Estimated by a model fitted to DFT

compound; functional; work of separation [J/m²]
Pm-3m BaMoO3(100) on Pnma CoB(210); ML-r2SCAN+rVV10; 2.31
Fm-3m HoTe(100) covered by Fm-3m TaN(100); ML-r2SCAN+rVV10; 1.3